ML estimates for known or invented materials (not first-principles results)

| compound | symmetry | case | method | result |
|---|---|---|---|---|
| Ca2Te7O16 | I4/mcm | - | ML-r2SCAN | below-bandgap Fresnel reflectance 0.124 |
| Ir3Zn2Tl3Ti2Ba9O24 | C2/m, #12 | - | ML-HSE06 | magnetisation μ0M 0.006 T |
| Ca3Ge2N2 | P21/m, #11 | - | ML-r2SCAN+rVV10 | single-crystal elastic constant C44 44.4 GPa |
| body-centered cubic Li(110) grown on H-phase Ti2AlN(10-10) | - | - | ML-r2SCAN+rVV10 | shortest interfacial contact distance 2.12 Å |
| Mg5Ge2N6 | C2/c, #15 | - | ML-r2SCAN | vibrational Helmholtz free energy at 600 K -22 meV/atom |
| ReO (rhenium monoxide) | C2/c, #15 | - | ML-r2SCAN | single-crystal elastic constant C44 100.0 GPa |
| Co13Mg3Si3P6O37 | R-3m, #166 | 300 K | ML-r2SCAN+U | off-diagonal contribution to lattice thermal conductivity in percent 13.2 |
| W2Ba2N5 | C2/m, #12 | neutral N vacancy | ML-r2SCAN | change in net spin moment caused by a single vacancy 0.007 μ_B |
| MnBaGe2S6 | C2/c, #15 | 300 K | ML-r2SCAN | lattice thermal conductivity at a grain size of 100 nm 0.98 W m-1 K-1 |
| RbZnCl3 | Cmc21 | - | ML-r2SCAN+rVV10 | electron mass parallel to the c-axis 0.47 m_0 |
| Sc4Zr3Mg27La2 | P4/mmm, #123 | - | ML-r2SCAN | solar absorptance of an opaque sample 34.8 % |
| Pu3Ni | Cmcm | - | ML-r2SCAN | tensile modulus 60 GPa |